Values estimated by a neural network for real and hypothetical materials (not simulated directly)

Calculations on CsAlIrO4 [Pna21, No. 33] with ML-r²SCAN yield an effective mass of holes of 8 m_0.
With ML-HSE06, we obtain for the O self-interstitial in zinc(II) carbonate [R-3, No. 148] (remark: further charges may be stable) a transition level ε(+/0) measured from the VBM of 0.6 eV.
Calculations on the (110) surface of Ag2ZnGeTe4 [I-4, No. 82] (from the bulk band edges) with ML-HSE06 yield a valence band maximum below the vacuum level of 5.6 eV.
Calculations on La2MgBi3Zn4 [P-4m2, No. 115] with ML-r²SCAN yield a modulus of elasticity in shear of 22 GPa.
With ML-r2SCAN with hybrid band edges, we obtain for a Zr0.7Sc0.3O1.85 gate dielectric on 4H-SiC (remark: a learned potential made the glass; this method failed a lab check) a conduction band lineup (insulator measured from the semiconductor) of 0.4 eV.
With ML-r2SCAN with hybrid band edges, after melting in r2SCAN, we obtain for a Ga2O3 gate dielectric on SiGe (remark: this method failed a lab check) a conduction band lineup (insulator measured from the semiconductor) of -0.3 eV.
With ML-r2SCAN+U and HSE06, we obtain for MgV3O8 [C2/m, No. 12] a static dielectric constant ε_0 of 12.
Calculations on the 1L-GaSe/Ni(100) interface with ML-r2SCAN+rVV10 with HSE06 band edges (remark: this method failed a lab check) yield a Φ_Bn of 0.9 eV.